Machine-learning estimates for materials that may not exist.

CuPd(110)/BeO(101̄0)
functional: ML-r2SCAN+rVV10
remark: this method failed a lab check
work of separation: 0.88 J/m²

ZrMg₅Al₃ (P6₃/mcm), Mg diffusing interstitially, path: the easiest
functional: ML-r2SCAN on a learned potential's paths
migration barrier: 0.12 eV

Hf₃SnO₈ (P2), temperature: 300
functional: ML-r2SCAN
mean lattice thermal conductivity with one isotope of each element at 300 K by the Boltzmann equation in r2SCAN: 11.8 W/(m K)

Ag2CdSiTe3Se (Cm), P on Te's site
functional: an ML model of the study of a defect (r2SCAN+rVV10, against HSE06's band edges)
remark: further charges may be stable
defect's formation energy in mid-gap, under the growth that favours it: 0.82 eV

hexagonal YGa₂(101̄1) on top of tetragonal Ba₂SnO₄(001)
functional: ML-r2SCAN+rVV10
remark: this method failed a lab check
work of separation: 0.80 J/m²

TaTeS (001) surface (P2/m)
functional: ML-r2SCAN+rVV10
surface energy: 0.21 J/m2

a-TiMgOx (Ti:Mg = 90:10)
functional: ML-r2SCAN+rVV10
remark: a learned potential made the glass
formation energy: -3.28 eV/atom

ordered MgSe₀.₅S₀.₅ (P3m1), Mo replacing Mg, in the growth that favours it most
functional: ML-r2SCAN with HSE06 band edges
remark: further charges may be stable
formation energy with Fermi level in mid gap: 2.42 eV

Ac2BeO4 (I4/mmm)
functional: ML-HSE06
estimated band gap: 3.92 eV

Na₂SrThS₄ (P2/m)
functional: ML-r2SCAN+rVV10
hole mass: 1.64 m_e

Fr₃SbTe₄ (Pnma), temperature: 300
functional: ML-r2SCAN+rVV10
mean lattice thermal conductivity with one isotope of each element at 300 K by the Boltzmann equation in r2SCAN: 0.240 W/(m K)

MgPtAg (C2/m)
functional: ML-r2SCAN
remark: without LO-TO splitting
highest zone-center phonon: 263 cm-1

AgRhO2 (R-3m), Mn on Ag's site, in the growth that favours it most
functional: ML-r2SCAN with HSE06 band edges
remark: further charges may be stable
formation energy with Fermi level in mid gap: 1.88 eV

TcRu₇ (P6̄m2), vacancy-mediated Ru self-diffusion, path: the easiest
functional: ML-r2SCAN on a learned potential's paths
migration barrier: 2.17 eV

β-Al₀.₇₅In₀.₅Ga₀.₇₅O₃/β-Al₁.₂₅In₀.₅Ga₀.₂₅O₃ heterojunction, (001) orientation, at the in-plane lattice constant of β-Ga₂O₃
functional: an ML model of a dielectric-dependent hybrid with spin–orbit coupling
remark: this method failed a lab check
electron barrier from the first layer into the second: 0.40 eV

Al₆Cr₂Co₂NiIr (Cmmm)
functional: ML-r2SCAN
formation energy: -0.52 eV/atom

InAs(110)–Ru₂B₃ interface
functional: ML-r2SCAN
interface energy: 1.30 J/m²

a-Fe–B–N (62 at.% Fe, 20 at.% B and 18 at.% N)
functional: ML-r2SCAN
remark: a learned potential made the glass
formation energy: 0.00 eV/atom

Cu₂BeSiS₄ (P4̄2m)
functional: ML-r2SCAN
bulk modulus: 93 GPa

Zr₂SiN₄ (211) surface (Pbam)
functional: ML-RPBE
adsorption energy of H by RPBE: -0.73 eV

amorphous Mg35Zn27Ga22W16 oxide
functional: ML-r2SCAN+rVV10
remark: a learned potential made the glass
Young's modulus: 89 GPa

Be₀.₆Zr₀.₄O₁.₄/SiGe₃ interface
functional: ML-r2SCAN with hybrid band edges
remark: a learned potential made the glass; this method failed a lab check
electron barrier: 2.47 eV

Ba2CaSi3Sn3O15 (I212121)
functional: ML-r2SCAN
remark: without LO-TO splitting
highest zone-center phonon: 1000 cm-1

Na4NiTeO6 (C2)
functional: ML-HSE06
estimated band gap: 3.87 eV

amorphous Hf75Ni18Si7 oxide
functional: ML-r2SCAN with HSE06's shift
remark: a learned potential made the glass; this method failed a lab check
estimated Tauc gap: 4.94 eV

Y₃PtPd (Cmcm)
functional: ML-r2SCAN
estimated band gap: 0.00 eV

bcc V(100) on top of tetragonal Na₂HgO₂(001)
functional: ML-r2SCAN+rVV10
remark: this method failed a lab check
work of separation: 4.17 J/m²

Ba₃Ag₄Zn₂ (C2/m)
functional: ML-r2SCAN
estimated band gap: 0.00 eV

Ca(001)/MgF₂(100)
functional: ML-r2SCAN+rVV10
remark: this method failed a lab check
work of separation: 0.54 J/m²

Ba₁₀Al₃Sb₃ (Fmm2)
functional: ML-r2SCAN
formation energy: -0.67 eV/atom

a-SiMgZrOx (Si:Mg:Zr = 77:12:11)
functional: ML-r2SCAN+rVV10
remark: a learned potential made the glass
Young's modulus: 72 GPa

film of Tl₃Sr on Al₂O₃
functional: ML-r2SCAN
remark: a learned potential made the glass; this method failed a lab check
effective work function: 3.40 eV